# Estimates from a network trained on simulations for possibly hypothetical materials

Q: What does ML-r2SCAN and r2SCAN+rVV10 give for Eu(H₂PO₄)₂·H₂O (P1̄)?
A: The electronic contribution to the dielectric constant is 2.7.

Task: estimate the ML-DFT-r2SCAN result for Cu₂MnSiSe₄ (I4̄2m).
Answer: high-frequency dielectric constant ε∞ (r2SCAN) 8